crystal  symmetry  functional  remark  highest optical phonon frequency at Γ [cm⁻¹]
NaBa4B10O18BrF2  P2_1/c  ML-DFT-r2SCAN  without LO-TO splitting  1482
CdCrAsAu6  P312  ML-DFT-r2SCAN  without LO-TO splitting  189
GeSi7O16  P3_121  ML-DFT-r2SCAN  without LO-TO splitting  1196
BiCdSiS4  P4/nnc  ML-DFT-r2SCAN  without LO-TO splitting  543